# Output of a DFT surrogate for known or invented materials

[ML-r²SCAN+rVV10 with HSE06 band edges] LiTa3O8(110) (C2/c)/BaSnO3(110) (Pm-3m) heterointerface: valence band offset E_v(film) − E_v(substrate) = -0.69 eV
[ML-r²SCAN] AgCdAlF6 (C2): m_h* = 8.0 m_e